Eu<sub>2</sub>TlGaP<sub>2</sub>S<sub>8</sub> (Pnma) / ML-r2SCAN+rVV10 / predicted least direct gap with spin-orbit coupling: 0.58 eV
Sr2Ag6Sb5 (I4/mmm) / ML-r2SCAN meta-GGA / width of hyperbolic range: 0.000 eV
TiMnCo<sub>2</sub>Pt<sub>2</sub>Al<sub>2</sub> (P-4m2) / ML-r2SCAN meta-GGA / spin polarisation at Fermi level: 85 %
Ca2PtGa2 (C2/m) / ML-r2SCAN meta-GGA / elastic constant (C66): 26.2 GPa
MgSSe (Se fraction 0.625)/InAs heterojunction on a (001) InP substrate / ML-HSE06 + spin-orbit coupling / predicted second layer's gap: 0.364 eV
Be<sub>2</sub>H<sub>2</sub>N<sub>6</sub> (P2<sub>1</sub>/c) / ML-r2SCAN+rVV10 shifted to the HSE06 gap / refractive index at 589 nm (along c): 1.90
Na<sub>2</sub>ZnGeSe<sub>4</sub> (I-42m), T/K = 300 / ML-r2SCAN meta-GGA / lattice thermal conductivity: 1.02 W/(m K)
YSi<sub>4</sub>Ge<sub>8</sub> (Fm-3m) / ML-r2SCAN meta-GGA / daylight through a 10 nm film: 22.5 %